formula, space group, case, functional, remark, result
sodium niobium bismuth oxide (NaNb13Bi6O42), "C2/m, No. 12", O_i defect, ML-HSE06, further charges may be stable, ε(+1/0) − Ev 1.11 eV
zinc orthotitanate (Zn2TiO4), "P4_122, No. 91", "(001) facet, from the bulk band edges", ML-r2SCAN, -, ionization energy 6.32 eV